At the ML-r2SCAN+rVV10 level, the (0001) surface of AlCO₄ (P3̄) shows an ionization energy of 8.29 eV. According to ML-r2SCAN, Hf₂TaGe (Cmcm) has a plasma frequency of 3.45 eV. At the ML-r2SCAN+rVV10 level, MnP₇H₇C₇O (P3) (remark: without LO-TO splitting) shows a highest zone-center phonon frequency of 2973 cm-1. According to ML-r2SCAN+U, Ba2NiO3F (I4mm) has a plasma frequency of 1.30 eV.